To the reader: each result here is what a machine-learned model estimates the named functional would give, not a calculation or measurement. Some random noise has been added.

With ML-estimated DFT-r2SCAN, the energy of segregation (dopant at the optimal interface site minus dopant in the semiconductor) for S at a site normally held by Si at the interface between IrO₂ and Si (111) (remark: an idealized interface) is about -3.1 eV.
Estimated interface segregation energy (referenced to the dopant inside the semiconductor, negative if the best interface site attracts it) for a single Cr interstitial at the junction of Sc and SiGe (110) (remark: an idealized interface) (ML-estimated DFT-r2SCAN): -2.4 eV.
The ML-estimated DFT-r2SCAN best-site segregation energy (interface minus semiconductor interior) for interstitial B sitting between the Er₅Si₃ (Mn5Si3 type) film and the Si (111) surface (remark: an idealized interface) is about -4.0 eV.
For an interstitial N atom at an interface site in the NiGe (MnP type)/Si (100) stack (remark: an idealized interface), the ML-estimated DFT-r2SCAN dopant segregation energy (positive if the dopant prefers the semiconductor interior to every interface site) is -1.4 eV.
